Read every value below as a machine-learned estimate of what the stated method would give, not as a calculation or measurement. Some random noise has been added.

Entry for Ta(110) deposited over 6.9e14 B atoms per square centimetre on In2O3(110) (bixbyite structure) (remark: this method failed a lab check: a work of adhesion's change between two substrates): ML-predicted r2SCAN+rVV10 impurity-modified work of separation = 2.8 J/m^2.
ML-predicted r2SCAN+rVV10 puts the interfacial work of separation for Ga2O3(010) (β-gallia structure) coated with Cu(111), with Al at a dose of 3.6e14 cm^-2 at the boundary (remark: this method failed a lab check: a work of adhesion's change between two substrates) at about 1.7 J/m^2.
The ML-predicted r2SCAN+rVV10 number for the impurity-modified work of separation of Pt(111) in contact with B-ended TiB2(0001) (aluminium diboride type) across an interface containing 3/4 ML of Mg (remark: this method has passed no lab check, and failed one on pairs that react) is about 5.2 J/m^2.
If ML-predicted r2SCAN+rVV10 is used for a film of Cr(110) on ZnO(10-10) (wurtzite type) with 3.0 Cl atoms per square nanometre at the interface (remark: this method failed a lab check: a work of adhesion's change between two substrates), the resulting interfacial work of separation is 0.7 J/m^2.
For the relaxed separation work of Pt(001) on PdCoO2(01-12) (delafossite type) with 1.2e15 C atoms per square centimetre trapped beneath the film (remark: this method has passed no lab check, and failed one on pairs that react), ML-predicted r2SCAN+rVV10 yields 2.36 J/m^2.
